Estimates for ideal, clean interfaces

| Formula | Method | Remark | Work of separation [J/m²] |
|---|---|---|---|
| SrTl(100) (Pm-3m)/CuAlO2(01-12) (R-3m) stack | ML-r2SCAN+rVV10 | this method failed a lab check: work of separation | 1.1 |
| Nb(110) on RuSi(110) (caesium chloride structure) | ML-r2SCAN+rVV10 | this method has passed no lab check, and failed one on pairs that react | 4.2 |
| film of NiAl(110) on TiO2(101) (anatase structure) | ML-r2SCAN+rVV10 | this method failed a lab check: a work of adhesion's change between two substrates | 0.85 |
| Cmcm YGe(111) on Fd-3m ZnAl2O4(100) | ML-r2SCAN+rVV10 | this method failed a lab check: work of separation | 2.23 |
| Pm-3n V3Si(110) on P4/mcc NbTe4(110) | ML-r2SCAN+rVV10 | - | 3.55 |
| Pd4Se(100) (P-42_1c)/BaCu2Se2(001) (Pnma) stack | ML-r2SCAN+rVV10 | this method failed a lab check: work of separation | 2.28 |
| P6/mmm YCu5(10-10) on P-3m1 TiSe2(0001) | ML-r2SCAN+rVV10 | - | 1.98 |
| Ni3C(10-14) (R-3c)/Be(0001) (P6_3/mmc) stack | ML-r2SCAN+rVV10 | - | 4.23 |
| LaRh(111) (Cmcm)/Ti3Al(10-10) (P6_3/mmc) stack | ML-r2SCAN+rVV10 | - | 3.03 |
| film of TiN(001) on VSi-terminated V3Si(001) (A15 structure) | ML-r2SCAN+rVV10 | this method has passed no lab check, and failed one on pairs that react | 2.56 |
| TiRu(111) (Pm-3m)/MoSe2(0001) (P6_3/mmc) stack | ML-r2SCAN+rVV10 | this method failed a lab check: work of separation | 1.54 |
| La(110) (Fm-3m)/LaCu2(10-11) (P6/mmm) stack | ML-r2SCAN+rVV10 | - | 1.96 |
| SrPd5(0001) (P6/mmm)/RhF3(0001) (R-3c) stack | ML-r2SCAN+rVV10 | this method failed a lab check: work of separation | 2.6 |
| Ti2O3(0001) (R-3c)/CuPN2(100) (I-42d) stack | ML-r2SCAN+rVV10 | this method failed a lab check: work of separation | 3.39 |
| SrO(100) (Fm-3m)/CaMoO4(001) (I4_1/a) stack | ML-r2SCAN+rVV10 | - | 0.72 |
| Nb3Au(110) (Pm-3n)/HfMo2(100) (Fd-3m) stack | ML-r2SCAN+rVV10 | - | 5.01 |
| P-3m1 La2O3(01-11) on I-42d CaGeN2(110) | ML-r2SCAN+rVV10 | - | 1.38 |
| Cmcm Pd3S(001) on Pnma BaCO3(101) | ML-r2SCAN+rVV10 | this method failed a lab check: work of separation | 0.58 |
| Co(100) (Fm-3m)/MgTiO3(01-12) (R-3) stack | ML-r2SCAN+rVV10 | this method failed a lab check: work of separation | 1.38 |
| NbGa3(001) (I4/mmm)/V2C(110) (Pbcn) stack | ML-r2SCAN+rVV10 | - | 4.03 |
| MgCl2(0001) (P-3m1)/GaPO4(0001) (P3_121) stack | ML-r2SCAN+rVV10 | - | 0.18 |
| Fm-3m ScSe(100) on I4/mmm In(101) | ML-r2SCAN+rVV10 | - | 0.87 |
| Bi2MgO6(100) (P4_2/mnm)/CdS(10-10) (P6_3mc) stack | ML-r2SCAN+rVV10 | - | 1.19 |
| NbAs(001) (I4_1md)/Zn(0001) (P6_3/mmc) stack | ML-r2SCAN+rVV10 | - | 3.11 |